Surrogate-model predictions

crystal, theory, remark, result
C2/m TiO(001) on I4/m Nb21S8(110), ML-r2SCAN+rVV10, -, work of separation per unit area 3.05 J m-2
Sr3SnO(100) on HfSiS(001), ML-r2SCAN+rVV10, -, work of separation per unit area 1.32 J m-2
VFeSb(100) on LaAsTe(001), ML-r2SCAN+rVV10, -, work of separation per unit area 1.77 J m-2
Pm-3m Sc3InN(110) on P4/mmm TiAl(101), ML-r2SCAN+rVV10, -, work of separation per unit area 2.06 J m-2
TiN(001) on In2O3(11−20) (corundum structure), ML-r2SCAN+rVV10, this method failed a lab check: a work of adhesion's change between two substrates, interface separation energy 1.92 J m-2
Fm-3m HoAs(100) on Fm-3m Pt(111), ML-r2SCAN+rVV10, -, work of separation per unit area 2.89 J m-2
Hf3Al3C5(0001) on RbAu(110), ML-r2SCAN+rVV10, this method failed a lab check: work of separation, work of separation per unit area 1.52 J m-2
Pm-3m ErMg(100) on Pnma ZrGe(110), ML-r2SCAN+rVV10, -, work of separation per unit area 2.47 J m-2